A fitted model's guesses for materials that may not exist (not first-principles results):

Au₃Cu₃Ga₅Mg₆Li₃ (#216) | ML-DFT-r2SCAN | reflectance (450 nm) 49.2 %
Sr2AgRh2 (C2/m) | ML-DFT-r2SCAN | reflectance (450 nm) 49.2 %
IrNiCa₂ (#38) | ML-DFT-r2SCAN | reflectance (450 nm) 45.6 %
In₂Pt₃Hf (#65) | ML-DFT-r2SCAN | reflectance (450 nm) 49.4 %
RhNi6Ga2 (R-3m) | ML-DFT-r2SCAN | reflectance (450 nm) 57.8 %
Sr2AuZn3Sn4 (P-4m2) | ML-DFT-r2SCAN | reflectance (450 nm) 57.2 %
Mn₈As₃Pt₂Rh₃ (#6) | ML-DFT-r2SCAN | reflectance (450 nm) 49.5 %
SnCu₆Ni (#59) | ML-DFT-r2SCAN | reflectance (450 nm) 57.0 %
Cu₂AgBa₂Cl₆ (#12) | ML-r²SCAN+U+rVV10 | reflectance (450 nm) 10.6 %
ZnPdDy (#189) | ML-DFT-r2SCAN | reflectance (450 nm) 46.1 %
SnCu₃Hf₁₂N₂ (#12) | ML-DFT-r2SCAN | reflectance (450 nm) 48.5 %
Zn₂TaCa₂ (#15) | ML-DFT-r2SCAN | reflectance (450 nm) 52.8 %
CuBaF₆ (#166) | ML-DFT-r2SCAN | reflectance (450 nm) 18.9 %
BiCaMg (#139) | ML-r²SCAN+rVV10 | reflectance (450 nm) 48.2 %
Na2Al6TlCu3Si3 (Fdd2) | ML-DFT-r2SCAN | reflectance (450 nm) 64.0 %
In₆Pd₃Ba₂ (#189) | ML-DFT-r2SCAN | reflectance (450 nm) 49.7 %
Hf3Zn3Al (Imm2) | ML-DFT-r2SCAN | reflectance (450 nm) 44.2 %
SiSnPd2Ru4 (P4/mmm) | ML-DFT-r2SCAN | reflectance (450 nm) 57.0 %
Pd₃Cr₃V₆S₈ (#6) | ML-DFT-r2SCAN | reflectance (450 nm) 42.9 %
Y2Zr2Cu2O (I4/mmm) | ML-r²SCAN+rVV10 | reflectance (450 nm) 47.2 %
Ti₂CuY₂ (#194) | ML-DFT-r2SCAN | reflectance (450 nm) 52.9 %
AuMn₂Zr₃ (#160) | ML-DFT-r2SCAN | reflectance (450 nm) 48.0 %
La2YIn3 (P4/mmm) | ML-DFT-r2SCAN | reflectance (450 nm) 59.8 %
BiCa₂ (#198) | ML-r²SCAN+rVV10 | reflectance (450 nm) 40.8 %